Approximate values: calculated results with some random noise added.

Approximate r²SCAN+rVV10 with HSE06 band edges predicts the conduction-band edge of BaWO$_{4}$ above that of Pb$_{2}$ZrTiO$_{6}$ for BaWO$_{4}$(001)/Pb$_{2}$ZrTiO$_{6}$(110) [perovskite (100)] to be about 0.4 eV.
System: Te(10$\bar{1}$0)/tetragonal HfO$_{2}$(001); functional: approximate r²SCAN+rVV10 with HSE06 band edges; conduction-band edge of Te above that of HfO$_{2}$: about -1.88 eV.
Estimated conduction-band edge of PtO$_{2}$ above that of PbSe for PtO$_{2}$(110)/PbSe(100) (approximate r²SCAN+rVV10 with HSE06 band edges): about 1.1 eV.
If approximate r²SCAN+rVV10 with HSE06 band edges is used for NaMgAs(001)/HfS$_{2}$(0001), the resulting conduction-band edge of NaMgAs above that of HfS$_{2}$ is 1.4 eV.
Note on KInTe2(110) deposited on cesium hexachloroplatinate (111): conduction-band edge of KInTe$_{2}$ above that of Cs$_{2}$PtCl$_{6}$ with approximate r²SCAN+rVV10 with HSE06 band edges is 0.80 eV.
In the case of BaSe(100)/Ba$_{2}$ZrO$_{4}$(001), the conduction-band edge of BaSe above that of Ba$_{2}$ZrO$_{4}$ from approximate r²SCAN+rVV10 with HSE06 band edges is -1.05 eV.
When ferroelectric orthorhombic HfO$_{2}$(110)/cubic CdS(110) is treated with approximate r²SCAN+rVV10 with HSE06 band edges, the conduction-band edge of HfO$_{2}$ above that of CdS is 2.12 eV.
With exchange and correlation described by approximate r²SCAN+rVV10 with HSE06 band edges, the conduction-band edge of PbSe above that of CaF$_{2}$ for PbSe(110)/CaF$_{2}$(110) is about -3.82 eV.
